# Machine-learning estimates for materials that may not exist

According to ML-r²SCAN with HSE06 band edges, Sn on In's site in InGaN2 (I-42d) (remark: further charges may be stable) has a (1+/0) level relative to the valence band maximum of 1.47 eV.
At the ML-r²SCAN+U level, BiV(PO4)2 (C2/m) shows a CBM effective mass of 14.6 m₀.
According to ML-r2SCAN, Ca2Ir3Sn5 (Cmc21) has an E_f of -0.55 eV atom⁻¹.
At the ML-r²SCAN+rVV10 with HSE06 band edges level, Tl (0001) on a ZnO (11−20) (wurtzite type) substrate shows an electron barrier height of -0.07 eV.
At the ML-r2SCAN level, the Ga4K3NaO8 (010) surface (Pca21, orthorhombic) shows a γ_surf of 1.00 J/m^2.
At the ML-r²SCAN+U level, Cd3CuO16V8 (C2, monoclinic) shows a hole eff. mass of 7.6 m₀.
According to ML-r2SCAN, the LiN8Ti7 (131) surface (Pmmm, orthorhombic) has a γ_surf of 1.43 J/m^2.
According to ML-r2SCAN, Al4Au4HfNi4Pt3 (P4mm, tetragonal) has an E_f of -0.61 eV atom⁻¹.
At the ML-r2SCAN level, the neutral nitrogen vacancy (VN) in InMn7N2 (P4/mmm, tetragonal) (N-rich growth conditions) shows a defect formation enthalpy ΔH_f of 1.74 eV.
According to ML-HSE06, AsHfLaO6 (P2/c, monoclinic) has an estimated band gap of 5.72 eV.
At the ML-r2SCAN level, nickel diantimonide (Immm, orthorhombic) shows a bulk modulus K of 94 GPa.
According to ML-r²SCAN with HSE06 band edges, the nitrogen self-interstitial (N_i) in N4Sr3W (Pmn21, orthorhombic) (remark: further charges may be stable) has a (1+/0) level relative to the valence band maximum of 0.75 eV.